These calculated values have been blurred a little, so none is exact.

This section concerns vacancy-assisted diffusion of substitutional cobalt on tantalum sites in WC-type TaN, whose upper bound on the migration barrier (in all three dimensions) in approximate r2SCAN is 4.56 eV.
We consider vacancy-assisted diffusion of substitutional scandium on titanium sites in anatase TiO2 (charge state -5) (remark: The guest and the vacancy have formal charges of one sign, so they may repel, and be kept together only by the definition), for which the approximate r2SCAN top of the highest hop in which the guest moves is about 2.0 eV.
For the complex formed by hafnium on the aluminum site and an interstitial hydrogen atom (Hf_Al–H_i) in theta-Al2O3, the metastable transition level below conduction band (+1/0) expected from approximate HSE06 is about 4.37 eV.
With approximate HSE06 + spin-orbit coupling, the hole barrier from the first layer into the second for the junction between Si0.75Ge0.15625Sn0.09375 and germanium, pseudomorphic on Si0.34375Ge0.65625(001) is -0.6 eV.
The approximate r2SCAN segregation energy per defect for a (20-23) grain boundary in Ru with interstitial C at site 3 is about -0.68 eV.
Approximate r2SCAN segregation energy at the deepest site for the Mo host with Ca solute at T = 550 K: -1.61 eV.
Note on vacancy-assisted diffusion of substitutional hafnium on aluminum sites in θ-Al2O3 (charge state -2): migration barrier (along [0 1 0]) with approximate r2SCAN is about 2.7 eV.
We consider the complex formed by fluorine on the oxygen site and interstitial oxygen (F_O–O_i) in β-Ga2O3 (remark: F_O–O_i(0) has rearranged away from the named sites), for which the approximate HSE06 binding energy (positive if they attract) (between neutral defects) is about 1.9 eV.
The short answer is that the approximate r2SCAN migration barrier (within the (0 0 1) plane) for N migration by the vacancy mechanism in WSe2 (P63/mmc, bulk 2H, on Se's site, paired with a vacancy of Se, charge +1) is about 3.46 eV.
In the case of the complex formed by magnesium on the zinc site and a vacancy on the oxygen sublattice (Mg_Zn–V_O) in B4 ZnO, the transition level above valence band (+2/0) from approximate HSE06 is 1.3 eV.
Checked the approximate HSE06 segregation energy (from the interior of Al0.25Ga0.75N) for As in place of N at the interface of Al0.25Ga0.75N on GaN(0001) (2.85×10¹⁴ per cm²) and got about -0.31 eV.
In the approximate HSE06 + spin-orbit coupling description of the junction between InxGa1−xP (x = 0.25) and Al0.8125Ga0.1875As0.3125P0.6875, pseudomorphic on AlAs0.6875P0.3125(001), the hole barrier from the first layer into the second is 0.2 eV.
